The (100) surface of Ba2Mg2BrF7 in P21/m (from the bulk band edges) was studied in ML-r²SCAN+U, where its ionization potential equals 6.9 eV.
A (310) slab of Er3Sc6Pa2PbC8 in #221 was studied in ML-r²SCAN, where its work function Φ equals 2.9 eV.
the GaSb/Al0.875In0.125Sb interface grown on InAs(001) was studied in ML-HSE06+SOC (remark: this method failed a lab check), where its VBO (GaSb − In0.125Al0.875Sb) equals 0.3 eV.
Within ML-r²SCAN, V(NH3)O2F in Pc is found to have a mh of 4 m_0.
Within ML-r²SCAN, amorphous SiO2/HfO2 with a mixed-oxide dipole layer (50% Sc, 50% W) (remark: a learned potential made the glass; this method failed a lab check; the HfO2 is largely crystalline) is found to have a shift in threshold voltage of -0.14 V.
TaCoRuPt in #47 was studied in ML-HSE06, where its predicted energy gap equals 0.0 eV.
Within ML-r²SCAN, a (011) slab of BaCr2SnS5 in #14 is found to have a surface formation energy of 0.4 J/m².
Hf3RhRuIn3 in #174 was studied in ML-r²SCAN, where its predicted energy gap equals 0.0 eV.